Rough figures, taken from calculations and perturbed at random.

The approximate r²SCAN functional places the metastable charge-state transition level (0/-) referenced to the VBM for a carbon substitutional on oxygen in cassiterite (tin(IV) oxide) at 1.43 eV.
The table lists the approximate HSE metastable charge-state transition level (-/2-) referenced to the VBM for a complex of a nitrogen substitutional on selenium and a nitrogen substitutional on selenium in zinc-blende ZnSe as 0.56 eV.
For a system consisting of a complex of an oxygen substitutional on nitrogen and a vacant nitrogen site in wurtzite aluminium nitride, the approximate PBE0 metastable charge-state transition level (3+/2+) referenced to the VBM is about 1.14 eV.
Evaluating the metastable charge-state transition level (0/-) referenced to the VBM for a cadmium divacancy in zinc-blende cadmium(II) telluride (#216) (remark: v_Cd–v_Cd(0) can rearrange into a lower defect; the host may rearrange around v_Cd–v_Cd(0); v_Cd–v_Cd can rearrange into a lower defect) with approximate HSE gives about 1.4 eV.
Property: metastable charge-state transition level (+/0) referenced to the VBM; system: a complex of a nitrogen substitutional on oxygen and the gallium self-interstitial in β-gallium sesquioxide; approximate HSE value: about 3.41 eV.
The short answer is that the approximate HSE metastable charge-state transition level (2+/+) referenced to the VBM for a complex of interstitial hydrogen and interstitial hydrogen in rutile (titanium(IV) oxide) (remark: sensitive to the host's soft mode) is about 3.12 eV.
Approximate HSE predicts the metastable charge-state transition level (-/2-) referenced to the VBM for a complex of a fluorine substitutional on oxygen and interstitial hydrogen in alpha-beryllium monoxide to be about 7.95 eV.
Density functional theory with approximate HSE puts the metastable charge-state transition level (2+/+) referenced to the VBM for a complex of a nitrogen substitutional on oxygen and interstitial fluorine in bixbyite diindium trioxide (#206) (remark: N_O–F_i(+1) can rearrange into a lower defect; the host may rearrange around N_O–F_i(+1); N_O–F_i(+2) may not be converged; N_O–F_i can rearrange into a lower defect) at about 1.31 eV.
In the approximate HSE description of a complex of a magnesium substitutional on gallium and a sulfur substitutional on oxygen in beta-gallium sesquioxide, the metastable charge-state transition level (0/-) referenced to the VBM is about 1.51 eV.
Our approximate HSE estimate of the metastable charge-state transition level (-/2-) referenced to the VBM for a complex of a titanium substitutional on zirconium and the oxygen self-interstitial in monoclinic zirconium(IV) oxide is 2.16 eV.
Here the metastable charge-state transition level (2+/+) referenced to the VBM for a complex of a carbon substitutional on oxygen and a tantalum substitutional on hafnium in monoclinic hafnium(IV) oxide is given by approximate HSE as about 3.1 eV.
The approximate r²SCAN metastable charge-state transition level (0/-) referenced to the VBM for Sc on Hf's site next to Y on Hf's site in monoclinic HfO2 (P21/c) is about 0.07 eV.
The table lists the approximate r²SCAN metastable charge-state transition level (3+/2+) referenced to the VBM for a complex of a nitrogen substitutional on oxygen and a vacant oxygen site in baddeleyite-type hafnium(IV) oxide as about 0.37 eV.
The metastable charge-state transition level (6+/5+) referenced to the VBM for Al on Hf's site next to N on O's site in HfZrO4 (Pc, an ordered alloy) (remark: the host may rearrange around Al_Hf–N_O(+6); Al_Hf–N_O(+6) may not be converged), according to approximate r²SCAN, is 0.2 eV.
